Estimates from a network trained on simulations for materials that may not exist.

amorphous Ti0.49Al0.45Sc0.06O0.891N0.569 / ML-hybrid DFT (HSE06) (remark: a learned potential made the glass) / estimated bandgap energy with band tails included 3.0 eV
amorphous (SiO2)0.726(Y2O3)0.217(La2O3)0.057 / ML-DFT (r2SCAN) (remark: a learned potential made the glass) / estimated bandgap energy with band tails included 4.6 eV
amorphous Ge24As17Te59 (at.%) / ML-hybrid DFT (HSE06) (remark: a learned potential made the glass) / estimated bandgap energy with band tails omitted 1.3 eV
amorphous Ga5Ge20Sb19Se56 (at.%) / ML-r²SCAN+D3 (remark: a learned potential made the glass) / estimated bandgap energy with band tails omitted 1.5 eV